Estimates from a network trained on simulations for materials that may not exist (not calculations)

Pd3Sb2Se2 (space group C2/m, monoclinic)
functional: ML-r2SCAN+rVV10
mean atomic volume: 20.9 Å³/atom

Ta4Ti2NbMo3S16 (space group Ibam)
functional: ML-r²SCAN
stiffness matrix element C44: 57.5 GPa

Mg2Co12As7 (space group P-6, hexagonal)
functional: ML-r²SCAN
volume-normalized absorption cross section of a small nanosphere in water (700–1350 nm): 4.26 μm²/μm³

Ca3WO6(10-1)/Ag2ZnSiO4(010)
functional: ML-r2SCAN+rVV10
interface dipole: -0.71 eV

NiRh4In5 (space group P4/mmm, tetragonal)
functional: ML-r²SCAN
real part of the relative permittivity at 633 nm: -0.4

C16H15Cl3S5 (space group P-1)
functional: ML-r2SCAN+rVV10
gap to the next-higher conduction band: 0.09 eV

Fr2PbIBrCl2 (space group I4mm)
functional: ML-r2SCAN shifted to the HSE06 gap + SOC
static refractive index n(0): 1.91

CaHo2CuO5 (space group Pnma, orthorhombic)
functional: ML-r2SCAN shifted to the HSE06 gap
optical absorption edge at 10 μm⁻¹ (direct transitions only): 4.07 eV

La2Ag2O2TeSe (space group P4mm, tetragonal)
functional: ML-r²SCAN
thin-film piezo coefficient e31f (max.): 0.121 C/m²

barium zinc pyrophosphate (BaZnP2O7) (space group P-1, triclinic)
functional: ML-r2SCAN+U
cV(298 K): 0.489 J/(g K)

Ba2Zn4Sn3P (space group P-4m2)
functional: ML-r²SCAN
absorptive part of the interband relative permittivity at 2 eV: 21.4

Bi3ScTe6 (space group R-3, rhombohedral), at T = 300 K
functional: ML-r2SCAN+rVV10
four-phonon percentage of the total scattering rate of heat-carrying phonons: 7.8

In2Ga3P3As2 (space group Imm2)
functional: ML-r2SCAN+rVV10
net magnetic moment μ: 0.000 μ_B/atom

B2P2O7F2 (space group P-1)
functional: ML-r²SCAN
splitting of the top two valence bands: 0.026 eV

RuPtGaAl (space group Pmmm, orthorhombic)
functional: ML-r²SCAN
longitudinal speed of sound: 5.48 km/s

TiPt6Al (space group Fm-3m, cubic)
functional: ML-r²SCAN
average interband contribution to Im(ε) in the 800–2500 nm range: 32.2